Machine-learning estimates, not calculations

- CsCl-type YbPd(111) on a β′-NbRu(111) substrate: surrogate r2SCAN+rVV10 work of separation (WoS) 3.33 J/m²
- Pm-3m SrMg(110) on Cmc21 BaZnF4(010): surrogate r2SCAN+rVV10 (remark: this method failed a lab check: work of separation) work of separation (WoS) 0.8 J/m²
- Cmcm InPO4(001) on Cmc21 Bi2SiO5(110): surrogate r2SCAN+rVV10 work of separation (WoS) 1.42 J/m²
- orthorhombic Pd3Te2(010) on a hexagonal CuScO2(11-20) substrate: surrogate r2SCAN+rVV10 (remark: this method failed a lab check: work of separation) work of separation (WoS) 0.94 J/m²
- C15 YPt2(100) on an orthorhombic Cr3C2(001) substrate: surrogate r2SCAN+rVV10 work of separation (WoS) 3.48 J/m²
- Fm-3m TiN(100) on C2/c SrGa4O7(100): surrogate r2SCAN+rVV10 (remark: this method failed a lab check: work of separation) work of separation (WoS) 2.11 J/m²
- cubic ThN(100) on a tetragonal BiOI(001) substrate: surrogate r2SCAN+rVV10 (remark: this method failed a lab check: work of separation) work of separation (WoS) 0.99 J/m²
- orthorhombic NiSi(111) on an orthorhombic P(010) substrate: surrogate r2SCAN+rVV10 (remark: this method failed a lab check: work of separation) work of separation (WoS) 1.66 J/m²